# Surrogate-model predictions

Calculations on amorphous N50Ti19Si19Al12 oxide with ML-r2SCAN+rVV10 (remark: a learned potential made the glass) yield an average coordination number of the cations of 4.3.
Calculations on tetragonal Zr₂Zn₂₂Ni₃Os₂ (P4/m, no. 83) with ML-r2SCAN meta-GGA yield an interband ε_2 at 0.5 eV of 85.
Calculations on monoclinic Zn₇Bi₅ (C2/m, no. 12) with ML-r2SCAN+rVV10 yield a hyperbolic bandwidth of 0.00 eV.
Calculations on SrYNb7NiSe3S2 (Cmcm) with ML-r2SCAN+rVV10 yield a cohesive energy of 5.9 eV atom⁻¹.
Calculations on amorphous Si₀.₉Mg₀.₁O₁.₃₁N₀.₃₉ with ML-r2SCAN with HSE06's shift (remark: a learned potential made the glass; this method failed a lab check) yield a n(633 nm) of 1.62.
Calculations on monoclinic LaBiO₄ (P2₁/c, no. 14) with ML-r2SCAN meta-GGA yield a vibrational Helmholtz energy A_vib at 1000 K of -268 meV/atom.
Calculations on monoclinic Ca₈PdAu₂ (C2/m, no. 12) with ML-r2SCAN meta-GGA yield a solar-weighted absorptance of an optically thick sample of 32 %.
With ML-r2SCAN meta-GGA, we obtain for tetragonal CaCoNiZn₂ (I4̄m2, no. 119) a log-log slope of magnetic moment versus volume of 0.9.
Calculations on monoclinic Sr₂Sc₂Te₅ (C2/m, no. 12) with ML-r2SCAN meta-GGA yield a max. polar LO freq. of 251 cm-1.
Calculations on tetragonal YNbSi (P4/mmm, no. 123) with ML-r2SCAN meta-GGA yield a density of states at the Fermi level with spin-orbit coupling of 0.40 per eV per atom.
With ML-r2SCAN meta-GGA, we obtain for hexagonal Rh₃Ni₃BeTe₂ (P6̄2m, no. 189) a cohesive energy of 4.4 eV atom⁻¹.
Calculations on trigonal Li₆LaSb₃ (P31m, no. 157) with ML-r2SCAN meta-GGA yield a mass density of 4.1 g/cm3.
With ML-r2SCAN meta-GGA, we obtain for cubic AgIrS₂ (F4̄3m, no. 216) an energy difference between the first and second conduction bands of 1.0 eV.
With ML-r2SCAN+rVV10 shifted to the HSE06 gap, we obtain for triclinic Ge₁₂H₂₀Br₈Bi₂Ni₃O₂ (P1̄, no. 2) a birefringence Δn at 589 nm of 0.22.
Calculations on trigonal CsK₂InNb₂S₈ (P3̄, no. 147) with ML-r2SCAN meta-GGA yield a modulus of elasticity of 27 GPa.
With ML-r2SCAN+rVV10, we obtain for triclinic RaSrSm₂Tl₂O₈ (P1, no. 1) an energy difference between the first and second conduction bands of 1.5 eV.